Values estimated by a neural network for known or invented materials (not first-principles results)

Calculations on barium titanium plutonium selenide (Ba₂Ti₂PuSe₆) (space group C2/m) with ML-r2SCAN+rVV10 yield a plasma frequency of 0.71 eV.
Calculations on La4Sb2PN2 (space group C2/m) with ML-r2SCAN+rVV10 yield a plasma frequency of 1.81 eV.
Calculations on MgMo₆PbPd₇Se₁₀ (space group R3m) with ML-DFT-r2SCAN yield a plasma frequency of 1.17 eV.
Calculations on intermetallic MgRuAl₁₁ (space group C2/m) with ML-DFT-r2SCAN yield a plasma frequency of 5.32 eV.
Calculations on mercury titanium telluride (HgTi₄Te₈) (space group R3̄m) with ML-r2SCAN+rVV10 yield a plasma frequency of 2.05 eV.
Calculations on intermetallic Ba₈Sc₃Pd₂Ru₂ (space group P3m1) with ML-DFT-r2SCAN yield a plasma frequency of 1.62 eV.
Calculations on intermetallic Sc₈FeCu₂ (space group C2/m) with ML-DFT-r2SCAN yield a plasma frequency of 1.39 eV.
With ML-DFT-r2SCAN, we obtain for lanthanum platinum antimonide (La₂Pt₄Sb₃) (space group Imm2) a plasma frequency of 2.68 eV.
With ML-DFT-r2SCAN, we obtain for calcium magnesium aluminum silicide (Ca₂Mg₄AlSi₃) (space group P4̄m2) a plasma frequency of 3.92 eV.
Calculations on praseodymium iridium phosphide (PrIrP) (space group C2/c) with ML-DFT-r2SCAN yield a plasma frequency of 2.46 eV.
With ML-DFT-r2SCAN, we obtain for terbium ruthenium phosphide (TbRu₂P₂) (space group I4/mmm) a plasma frequency of 4.43 eV.
Calculations on intermetallic Pd₅Cu₄Pt (space group P4/mmm) with ML-DFT-r2SCAN yield a plasma frequency of 5.48 eV.
With ML-DFT-r2SCAN, we obtain for V10Ga6C (space group P-31m) a plasma frequency of 1.99 eV.
Calculations on intermetallic TiIrGaZn (space group F4̄3m) with ML-DFT-r2SCAN yield a plasma frequency of 1.68 eV.
With ML-DFT-r2SCAN, we obtain for titanium indium carbide (Ti₅InC₄) (space group R3̄m) a plasma frequency of 2.98 eV.
Calculations on intermetallic Ti₆AuZn (space group Pm3̄) with ML-DFT-r2SCAN yield a plasma frequency of 2.52 eV.